Estimates, from a fitted model

# ML-estimated volume per atom [Å³]; ML-estimated energy of formation [eV/at.]; ML-estimated T_m [K]
Lu3In3Si2Au (space group P-62m) 21, -0.65, 1421
Zr3Sn2 22, -0.74, 2263
Li4.37Ga0.8455Tm0.0445Sn0.24Se4 (space group P-3m1) 21, -1.21, 1153
Na3MnPHLiO5 11.8, -2.10, 1061
La3Au2 29, -0.70, 1314
Sr3Ir(ON)3 14.7, -1.61, 1531
Tb2CuSi4O12 12.7, -3.15, 1752
Ho5Lu3Cd2S14 23, -2.04, 1735